# Values estimated by a neural network for real and hypothetical materials

A neutral O vacancy (V_O) in YCuO₃ (yttrium copper oxide) (space group Pnma) (under oxygen-rich conditions) was studied in ML-r²SCAN+U, where its E_f equals 1.6 eV.
Within ML-r2SCAN, RbSrBO₃ (space group P6₃/mmc) is found to have an E_form of -2.7 eV atom⁻¹.